{"compound": "Sc6MgAl5", "space_group": "Cmmm", "method": "ML-r²SCAN", "ρλ product along the least favorable axis [×10⁻¹⁶ Ω m²]": 25.3}
{"compound": "K2La5Mn5Cu3Ge3", "space_group": "Amm2", "method": "ML-r²SCAN", "ρλ product along the least favorable axis [×10⁻¹⁶ Ω m²]": 144}
{"compound": "IrAuGa", "space_group": "P4/nmm", "method": "ML-r²SCAN", "ρλ product along the least favorable axis [×10⁻¹⁶ Ω m²]": 16.1}
{"compound": "Mg3Nb12Al2Pd14", "space_group": "P312", "method": "ML-r²SCAN", "ρλ product along the least favorable axis [×10⁻¹⁶ Ω m²]": 25.7}
{"compound": "Ca2TaCu2As3Rh2", "space_group": "Cm", "method": "ML-r²SCAN", "ρλ product along the least favorable axis [×10⁻¹⁶ Ω m²]": 60}
{"compound": "ScCu6BiAs2", "space_group": "P4/nmm", "method": "ML-r2SCAN+rVV10", "ρλ product along the least favorable axis [×10⁻¹⁶ Ω m²]": 44.3}
{"compound": "Y3InFe8", "space_group": "R3m", "method": "ML-r²SCAN", "ρλ product along the least favorable axis [×10⁻¹⁶ Ω m²]": 28.0}
{"compound": "La4Co3Cu2Ag5Ru9", "space_group": "P2/m", "method": "ML-r²SCAN", "ρλ product along the least favorable axis [×10⁻¹⁶ Ω m²]": 46.1}
{"compound": "CaCu", "space_group": "Cmcm", "method": "ML-r²SCAN", "ρλ product along the least favorable axis [×10⁻¹⁶ Ω m²]": 19.6}
{"compound": "Li3Cu3Ga2", "space_group": "Cmcm", "method": "ML-r²SCAN", "ρλ product along the least favorable axis [×10⁻¹⁶ Ω m²]": 17.0}
{"compound": "Nb3NiEr3Ge2", "space_group": "P-62m", "method": "ML-r²SCAN", "ρλ product along the least favorable axis [×10⁻¹⁶ Ω m²]": 49.5}
{"compound": "MgAgGa", "space_group": "Immm", "method": "ML-r²SCAN", "ρλ product along the least favorable axis [×10⁻¹⁶ Ω m²]": 14.8}
{"compound": "Ti5Fe4Ga", "space_group": "P4/mmm", "method": "ML-r²SCAN", "ρλ product along the least favorable axis [×10⁻¹⁶ Ω m²]": 29.7}
{"compound": "Fe2Co5Ni5", "space_group": "C2/m", "method": "ML-r²SCAN", "ρλ product along the least favorable axis [×10⁻¹⁶ Ω m²]": 10.6}
{"compound": "Zr3PN2", "space_group": "P6_3/mmc", "method": "ML-r²SCAN", "ρλ product along the least favorable axis [×10⁻¹⁶ Ω m²]": 16.6}
{"compound": "CaY3Mn4Si4", "space_group": "P4mm", "method": "ML-r²SCAN", "ρλ product along the least favorable axis [×10⁻¹⁶ Ω m²]": 112}
{"compound": "Zr5Sc8Al4In", "space_group": "P-4n2", "method": "ML-r²SCAN", "ρλ product along the least favorable axis [×10⁻¹⁶ Ω m²]": 30.7}
{"compound": "GaNi5", "space_group": "P2/m", "method": "ML-r²SCAN", "ρλ product along the least favorable axis [×10⁻¹⁶ Ω m²]": 11.0}
{"compound": "ordered Mn2Ge0.5Si0.5C", "space_group": "P-6m2", "method": "ML-r²SCAN", "ρλ product along the least favorable axis [×10⁻¹⁶ Ω m²]": 45.2}
{"compound": "Mn2YO6", "space_group": "P-31m", "method": "ML-r2SCAN+U", "ρλ product along the least favorable axis [×10⁻¹⁶ Ω m²]": 44.1}
{"compound": "MgNb3Al4", "space_group": "P4/mmm", "method": "ML-r²SCAN", "ρλ product along the least favorable axis [×10⁻¹⁶ Ω m²]": 21.6}
{"compound": "Cu5Zn", "space_group": "Cmmm", "method": "ML-r²SCAN", "ρλ product along the least favorable axis [×10⁻¹⁶ Ω m²]": 7.7}
{"compound": "ScHf4Pd5", "space_group": "P4/mmm", "method": "ML-r²SCAN", "ρλ product along the least favorable axis [×10⁻¹⁶ Ω m²]": 15.9}
{"compound": "Sc2SiSe", "space_group": "Cmcm", "method": "ML-r²SCAN", "ρλ product along the least favorable axis [×10⁻¹⁶ Ω m²]": 36.6}
{"compound": "HfIn3Sn4As2", "space_group": "C2/m", "method": "ML-r²SCAN", "ρλ product along the least favorable axis [×10⁻¹⁶ Ω m²]": 43.0}
{"compound": "SrPt2Au3", "space_group": "P6/mmm", "method": "ML-r²SCAN", "ρλ product along the least favorable axis [×10⁻¹⁶ Ω m²]": 17.7}
{"compound": "Ti3GaO", "space_group": "P63/mmc", "method": "ML-r²SCAN", "ρλ product along the least favorable axis [×10⁻¹⁶ Ω m²]": 27.7}
{"compound": "Ca3Al4In2", "space_group": "C2/m", "method": "ML-r²SCAN", "ρλ product along the least favorable axis [×10⁻¹⁶ Ω m²]": 44.4}
{"compound": "InP2S4", "space_group": "P3m1", "method": "ML-r2SCAN+rVV10", "ρλ product along the least favorable axis [×10⁻¹⁶ Ω m²]": 186}
{"compound": "Sc2RhPt2Fe", "space_group": "Ibam", "method": "ML-r²SCAN", "ρλ product along the least favorable axis [×10⁻¹⁶ Ω m²]": 31.1}
{"compound": "La2IrNiSi4", "space_group": "Amm2", "method": "ML-r²SCAN", "ρλ product along the least favorable axis [×10⁻¹⁶ Ω m²]": 38.3}
{"compound": "Y2Co3Ge", "space_group": "P6_3/mmc", "method": "ML-r²SCAN", "ρλ product along the least favorable axis [×10⁻¹⁶ Ω m²]": 37.8}